Surrogate-model predictions

Formula	Space group	System	Functional	Result
CuAu-I ordered InGaAs₂	P4̄m2, no. 115	La–Ta defect pair (La_Ga–Ta_In), ordered alloy	ML-HSE	pair binding energy (La_Ga[0] + Ta_In[0] ⇌ (La_Ga-Ta_In)[0], positive means attraction) 0.15 eV
β-SiC	-	S–Cr defect pair (S_C–Crᵢ)	ML-estimated HSE	pair binding energy (neutral defects, positive means attraction) 0.27 eV
wurtzite GaN	-	Mn–O defect pair (Mn_Ga–Oᵢ)	ML-estimated HSE	pair binding energy (Mn_Ga[2+] + Oᵢ[0] ⇌ (Mn_Ga-Oᵢ)[2+], positive means attraction) 0.67 eV
m-ZrO₂	-	Ga–vacancy defect pair (Ga_Zr–V_Zr)	estimated HSE	pair binding energy (Fermi level at the host's own trapped hole's level, positive means attraction) 1.14 eV